# Learned estimates of DFT results for real and hypothetical materials

ScAu2Hg [#225], (110)-oriented surface
functional: ML-r2SCAN
adsorption energy of NH3 by r2SCAN: -1.1 eV

SrPd4In2 [#140], (111)-oriented surface
functional: ML-RPBE
adsorption energy of H by RPBE: -0.4 eV

YW4Mg8 [#139], (001)-oriented surface
functional: ML-r2SCAN
adsorption energy of O by r2SCAN: -2.3 eV

BaPd12Pt12Cu7 [#156], (0001)-oriented surface
functional: ML-RPBE
adsorption energy of H by RPBE: -0.4 eV

CoGeS [#14], (100)-oriented surface
functional: ML-RPBE
adsorption energy of N by RPBE: 1.3 eV

BaCaGa4Se8 [I212121], (013) surface
functional: an ML model of the study of adsorption in HSE06+D4 (starting from r²SCAN's structures)
adsorption energy of F by HSE06+D4: -0.2 eV

MgSnAs2 [#122], (110)-oriented surface
functional: an ML model of the study of adsorption in HSE06+D4 (starting from r²SCAN's structures)
adsorption energy of H by HSE06+D4: -0.1 eV

Co7Ge [#225], (110)-oriented surface
functional: ML-r2SCAN
adsorption energy of F by r2SCAN: -1.0 eV

Pd5IrAu3In [#129], (001)-oriented surface
functional: ML-RPBE
adsorption energy of OH by RPBE: 1.2 eV

Tb5Zn4Al [#123], (110)-oriented surface
functional: ML-RPBE
adsorption energy of N by RPBE: -1.3 eV

Y2WMoC3 [#8], (010)-oriented surface
functional: an ML model of the study of adsorption in HSE06 (starting from r²SCAN's structures)
adsorption energy of H2O by HSE06: -1.2 eV

W5SiB2 [#140], (001)-oriented surface
functional: ML-r2SCAN
adsorption energy of CO by r2SCAN: -2.7 eV

CuMnRhSe4 [#74], (013)-oriented surface
functional: ML-RPBE
adsorption energy of O by RPBE: 1.4 eV

MoSi2 [P6222], (0001) surface
functional: ML-RPBE
adsorption energy of N by RPBE: -0.6 eV

TbNb6Sn6 [#191], (0001)-oriented surface
functional: ML-RPBE
adsorption energy of H by RPBE: -1.0 eV

GaTa3N6 [#1], (101)-oriented surface
functional: an ML model of the study of adsorption in HSE06 (starting from r²SCAN+rVV10's structures)
adsorption energy of S by HSE06: -0.3 eV

ordered Al0.5Ga0.5Ni2 [#216], (210)-oriented surface
functional: an ML model of the study of adsorption in HSE06+D4 (starting from r²SCAN's structures)
adsorption energy of O by HSE06+D4: -0.5 eV

Sc5Si6MoIr [Pmc21], (012) surface
functional: ML-RPBE
adsorption energy of O by RPBE: -2.0 eV

ordered Ba0.25Sr0.75Al2 [#156], (10-12)-oriented surface
functional: ML-BEEF-vdW, on RPBE's structures
adsorption energy of H by BEEF-vdW: -0.4 eV

SmPdIn [#189], (11-21)-oriented surface
functional: an ML model of the study of adsorption in HSE06+D4 (starting from r²SCAN's structures)
adsorption energy of S by HSE06+D4: -2.5 eV

YAgNi4 [#216], (111)-oriented surface
functional: an ML model of the study of adsorption in HSE06 (starting from r²SCAN's structures)
adsorption energy of CO by HSE06: -2.5 eV

RbNpS3 [#221], (100)-oriented surface
functional: ML-RPBE
adsorption energy of H by RPBE: 0.0 eV

Zr2Co2Si3Ni3Bi2 [#99], (001)-oriented surface
functional: ML-RPBE
adsorption energy of S by RPBE: 0.3 eV

PdCu2Au2 [#2], (01-1)-oriented surface
functional: an ML model of the study of adsorption in HSE06+D4 (starting from r²SCAN's structures)
adsorption energy of OH by HSE06+D4: 0.5 eV

K2FeGeSi2O9 [P-1], (001) surface
functional: ML-RPBE
adsorption energy of HCOO by RPBE: -0.5 eV

HgCd2ZnO4 [#115], (001)-oriented surface
functional: an ML model of the study of adsorption in HSE06+D4 (starting from r²SCAN+rVV10's structures)
adsorption energy of O by HSE06+D4: 3.6 eV

LiNi3Al2 [#164], (01-12)-oriented surface
functional: an ML model of the study of adsorption in HSE06 (starting from r²SCAN's structures)
adsorption energy of H by HSE06: -0.9 eV

Cu5Al8 [#217], (110)-oriented surface
functional: ML-RPBE
adsorption energy of N by RPBE: -0.8 eV

LaPtSn2 [#63], (011)-oriented surface
functional: ML-RPBE
adsorption energy of O by RPBE: -0.9 eV

BaMn(CeO3)2 [R-3], (10-14) surface
functional: an ML model of the study of adsorption in HSE06 (starting from r²SCAN+rVV10's structures)
adsorption energy of O by HSE06: 1.7 eV

ThReGeH2 [#113], (101)-oriented surface
functional: ML-RPBE
adsorption energy of NH by RPBE: -0.6 eV

RhPt2Au2 [#139], (001)-oriented surface
functional: ML-RPBE
adsorption energy of S by RPBE: 0.1 eV